Properties predicted by machine learning

copper(I) orthovanadate (Cu3VO4) (space group Pmn21, #31), vanadium interstitial, defect formation energy minimized over growth conditions by ML-r2SCAN with HSE06 band edges (remark: further charges may be stable) → formation energy for EF in the middle of the band gap 3.82 eV
K4(H2N2O7)2·H2O (space group C2/c, #15), point defect Cl(O), defect formation energy minimized over growth conditions by ML-r2SCAN with HSE06 band edges (remark: further charges may be stable) → formation energy for EF in the middle of the band gap 2.25 eV